Output of a DFT surrogate (not simulated directly).

Nb24V24Ge15Sb (F-43m) | ML-DFT (PBEsol) | D_calc 8.11 g/cc
calcium palladium silicide (CaPdSi) (P6_3/mmc, no. 194) | ML-DFT (r2SCAN) | R at λ = 450 nm 60.3 %
lanthanum calcium selenide (LaCa3Se2) (Pmc2_1, no. 26) | ML-DFT (r2SCAN) | T_vis of a 10 nm film 56.8 %
Rb2KTcOF5 (I4mm) | ML-DFT (r2SCAN) | D_calc 3.86 g/cc
La3Pd4Zn2 intermetallic (C2/m, no. 12) | ML-DFT (r2SCAN) | R at λ = 633 nm 52.2 %
Na5SbS4Br2 (Amm2) | ML-r²SCAN+rVV10 shifted to the HSE06 gap | theoretical maximum power conversion efficiency of a 0.5 μm thick solar cell from direct absorption 0.8 %
LaYCuAg intermetallic (P4mm, no. 99) | ML-DFT (r2SCAN) | T_vis of a 10 nm film 39.9 %
Zn4Au2Sn7 intermetallic (C2/m, no. 12) | ML-DFT (r2SCAN) | −ε1/ε2 at 633 nm 0.96
Dy5Al3 intermetallic (I4/mcm, no. 140) | ML-DFT (r2SCAN) | 11 component of the elastic stiffness tensor in Voigt notation 95 GPa
aluminum carbide (AlC8) (P6/mmm, no. 191) | ML-DFT (r2SCAN) | inverse volume compressibility 142 GPa
cadmium lead gallium oxide (CdPbGa4O8) (Imm2, no. 44) | ML-DFT (r2SCAN) | volume per atom 13.7 Å³/atom
Ca2YInS (P4/mmm) | ML-DFT (r2SCAN) | colour parameter L* 72.7